Compound, Symmetry, Functional, Remark, Result
TaSe₂ contact to single-layer MoTe₂, -, ML-r²SCAN+rVV10, -, unrelaxed work of separation 0.34 J/m²
tetragonal Ta₂Ni(110) deposited on SiO₂(101) [I-42d], -, ML-r²SCAN+rVV10, this method failed a lab check, work of separation 3.11 J/m²
Ge₀.₂₄As₀.₀₂Te₀.₂Se₀.₅₄ glass, -, ML-r2SCAN, a learned potential made the glass, static dielectric constant 10.9
NaScVF₆, "P4₂nm, No. 102", ML-HSE06, -, electronic permittivity 2.13